{"formula": "Ca-Au-Sn compound Ca₂AuSn₅", "sg": "Cmcm", "case": "(100)-oriented surface", "xc": "ML-DFT-r2SCAN", "surface energy [J/m²]": 0.50}